Machine-learning estimates, not calculations

Calculations on Im-3m W(110) on R-3c Fe2O3(10-11) with ML-predicted r²SCAN+rVV10 (remark: this method failed a lab check: work of separation) yield a W_sep of 2.83 J m-2.

Calculations on a ZrSi2(010)/NbP(001) junction with ML-predicted r²SCAN+rVV10 yield a W_sep of 4.53 J m-2.

Calculations on a MgAu(111)/CaCl2(110) junction with ML-predicted r²SCAN+rVV10 (remark: this method failed a lab check: work of separation) yield a W_sep of 0.36 J m-2.

With ML-predicted r²SCAN+rVV10, we obtain for a TmIn3(110)/HfMo2(111) junction a W_sep of 3.49 J m-2.

With ML-predicted r²SCAN+rVV10, we obtain for an YGe3(010)/AlInN2(110) [wurtzite (10-10)] junction (remark: this method failed a lab check: work of separation) a W_sep of 2.14 J m-2.

With ML-predicted r²SCAN+rVV10, we obtain for Pnma TiB(101) on Pmn21 Cu2MgSiS4(010) (remark: this method failed a lab check: work of separation) a W_sep of 2.18 J m-2.

Calculations on a Ru7B3(10-10)/hexagonal CdSe(11-20) junction with ML-predicted r²SCAN+rVV10 (remark: this method failed a lab check: work of separation) yield a W_sep of 1.79 J m-2.

With ML-predicted r²SCAN+rVV10, we obtain for a Zr2Si(001)/VB(010) junction a W_sep of 5.44 J m-2.